Machine-learning estimates, not calculations

According to ML-predicted HSE06, As on Hf's site next to Ti on Hf's site in monoclinic HfO2 has a binding energy (positive if they attract) (Fermi level at mid-gap) of 0.26 eV.